A Mg_{La} center in monoclinic CuLaSe2 in P2_1/c (defect formation energy minimized over growth conditions) was studied in ML-r²SCAN with HSE06 band edges (remark: further charges may be stable), where its formation energy ΔEf with the Fermi level at the center of the bandgap equals 0.73 eV. Within ML-DFT (r2SCAN), MgAg6In5 in C2/m is found to have an E_form of -0.03 eV per atom.